| compound | symmetry | case | functional | remark | result |
|---|---|---|---|---|---|
| amorphous SiO2–HfO2 dielectric stack incorporating a layer of Gd–La–O with cation fractions of 75% Gd and 25% La | - | - | ML-r2SCAN | a learned potential made the glass; this method failed a lab check; the HfO2 is largely crystalline | ΔVth -0.506 V |
| a-Hf0.9Pr0.1O1.95/AlGaAs2 | - | - | ML-r2SCAN with hybrid band edges | a learned potential made the glass; this method failed a lab check; 4f levels left out | conduction band discontinuity ΔEc (positive if higher in Hf0.9Pr0.1O1.95) 1.34 eV |
| amorphous SiO2/HfO2 with an oxide layer of 75% Lu and 25% Ba | - | - | ML-r2SCAN | a learned potential made the glass; this method failed a lab check; the HfO2 is largely crystalline | ΔVth -0.580 V |
| amorphous Al34Y32C20Ta14 oxide | - | - | ML-HSE06 | a learned potential made the glass | estimated bandgap energy with band tails included 5.21 eV |
| monolayer GaSe on TiC(100) | - | - | ML-r2SCAN+rVV10 with HSE06 band edges | this method failed a lab check | electron barrier height 1.04 eV |
| (1 1 2)-oriented Al8 Co4 Zr1 surface | I4/mmm | - | ML-r2SCAN | - | work function 4.29 eV |
| Pb1 S27 Zn26 | F-43m | - | ML-r2SCAN | - | formation energy from the elements -0.95 eV atom⁻¹ |
| Al3 Cd3 S4 Te4 Zn1 | Cmc21 | - | ML-DD-RSH-CAM with spin-orbit coupling | - | estimated band gap 1.59 eV |
| P-3m1 MgI2(0001) on Pnma YFeO3(110) | - | - | ML-r2SCAN+rVV10 | this method failed a lab check | work of separation 0.27 J/m² |
| (3 1 1)-oriented Ba1 In2 O4 surface | Fd-3m | - | ML-r2SCAN | - | ionization potential (IP) 4.33 eV |
| Ag1 Ga2 In1 Sc4 | R-3m | - | ML-r2SCAN | - | K0 83 GPa |
| Ca1 Ge1 O5 Zr1 | P-1 | Al substituting for Zr | ML-r2SCAN with HSE06 band edges | further charges may be stable | charge-state transition level (0/−1) referenced to the VBM 1.63 eV |
| Au1 Bi1 Zr6 | I4/mmm | - | ML-r2SCAN | - | formation energy from the elements -0.26 eV atom⁻¹ |
| F6 In2 O2 | Fmmm | - | ML-r2SCAN+rVV10 | - | CBM effective mass 0.73 m₀ |
| monolayer α-In2Se3 (octahedral In down) on NbC(100) | - | - | ML-r2SCAN+rVV10 with HSE06 band edges | this method failed a lab check | electron barrier height -0.53 eV |
| amorphous SiO2/HfO2 with an oxide layer of 50% Nd and 50% Bi | - | - | ML-r2SCAN | a learned potential made the glass; this method failed a lab check; the HfO2 is largely crystalline | ΔVth -0.669 V |